formula; symmetry; case; theory; remark; result
UAu₂Tl₂Te₄; C2/m; -; ML-evGW0; -; predicted Eg 0.9 eV
LaBr₂ homobilayer; -; -; ML-r2SCAN+rVV10; this method failed a lab check; work of adhesion 0.20 J m⁻²
largely disordered Al3Lu on amorphous HfO2 with 2 O/nm² between them; -; -; ML-DFT (r2SCAN); a learned potential made the glass; rigid work of separation 3.1 J m⁻²
amorphous La72Zr18Si10; -; -; ML-DFT (r2SCAN); a learned potential made the glass; formation energy relative to the pure elements -0.1 eV atom⁻¹
LaNbSi3; P63/mmc; (11-23) surface; an ML model of the study of adsorption in HSE06 (starting from r2SCAN's structures); -; O adsorption energy (HSE06) -1.8 eV
CaCoSi2Ru3O14; Cm; -; ML-DFT (r2SCAN); -; predicted Eg 0.2 eV
Sr₀.₅₂Ti₀.₃₉Te₀.₀₉O₁.₄₈ glass; -; -; ML-r2SCAN with HSE06's shift; "a learned potential made the glass; this method failed a lab check"; predicted Tauc bandgap Eg 4.4 eV
(010)-oriented Cd₃TeS₂ surface; Cc; from the bulk band edges; ML-hybrid DFT (HSE06); -; ionization energy 6.2 eV
crystalline Ni₃Ti in contact with a-ZrO₂; -; -; ML-DFT (r2SCAN); "a learned potential made the glass; this method failed a lab check"; effective work function of the metal on the dielectric 4.0 eV
bilayer TaTe2; -; -; ML-r2SCAN+rVV10; this method failed a lab check; work of adhesion 0.41 J m⁻²
Co₂YSi₂; I4/mmm; -; ML-DFT (PBEsol); -; bulk resistivity at room temperature 13 μΩ·cm
NdB₆ (111) covered by SrPd₅ (0001); -; -; ML-r2SCAN+rVV10; this method failed a lab check; interfacial work of separation 3.3 J m⁻²
Hf2SrAs; Pbca; -; ML-DFT (r2SCAN); -; B0 63 GPa
Ta₀.₅₃Nb₀.₂₂Zr₀.₁₆Hf₀.₀₉O₂.₃₈ glass; -; -; ML-r2SCAN+rVV10; a learned potential made the glass; volumetric mass density 6.7 g/cc
TiRe on N-terminated diamond(001); -; -; ML-DFT (r2SCAN); -; interfacial energy per unit area (γ_int) 1.8 J m⁻²
C₁₄H₈O₃; P2₁2₁2; -; ML-DFT (r2SCAN); -; optical permittivity ε_opt 3.2
SnSc₂O₅; Amm2; -; ML-DFT (r2SCAN); without LO-TO splitting; highest phonon wavenumber at q = 0 (without LO–TO splitting) 714 cm-1
Nd3TaO7; P-1; Nd and Ta on each other's sites, charge: 0; ML-DFT (r2SCAN); -; ΔE for site exchange of a nearby atom pair 2.0 eV
Re₃Ta in contact with a-HfO₂; -; -; ML-DFT (r2SCAN); "a learned potential made the glass; this method failed a lab check"; effective work function of the metal on the dielectric 3.9 eV
La₅Ge₆; Cmmm; -; ML-r2SCAN+rVV10; -; shear modulus 39 GPa
Sn₄C₃N; R3̄m; C–N antisite pair, charge: 0; ML-DFT (r2SCAN); -; ΔE for site exchange of a nearby atom pair 0.2 eV
silicon calcium oxynitride glass (Si₀.₇₄Ca₀.₂₆O₁.₁₆N₀.₃₈₇); -; -; ML-r2SCAN+rVV10; a learned potential made the glass; formation energy relative to the pure elements -2.6 eV atom⁻¹
GaHo₂Si; P2₁/m; -; ML-DFT (r2SCAN); -; heat of formation -0.9 eV atom⁻¹
C₁₂H₁₅Cl₃; P1̄; -; ML-r2SCAN+rVV10; -; conduction-band effective mass 3 m_0